Properties predicted by machine learning for real and hypothetical materials (not first-principles results)

With ML-DFT-r2SCAN, we obtain for MgZr2Tl3NiF20 in C2/c a phonon free energy F$_{ph}$(298 K) of 5 meV per atom.
Calculations on As$_{2}$Ce$_{6}$O$_{12}$PV$_{3}$ in C2/m, monoclinic with ML-r2SCAN+U yield a phonon free energy F$_{ph}$(298 K) of 18 meV per atom.
With ML-r2SCAN+rVV10, we obtain for BaTeSe4 in I4/mmm a phonon free energy F$_{ph}$(298 K) of -60 meV per atom.
Calculations on Nb4Co7Ga6 in Im-3m with ML-DFT-r2SCAN yield a phonon free energy F$_{ph}$(298 K) of -8 meV per atom.